ML-DFT-r2SCAN predicts that monoclinic In4Ag3Cu2 in C2/m has an imaginary dielectric function ε2 (interband only) at 0.75 eV of 65.
ML-DFT-r2SCAN gives Sr2Pt4BiP3 in P-4m2 an imaginary dielectric function ε2 (interband only) at 0.75 eV of 33.2.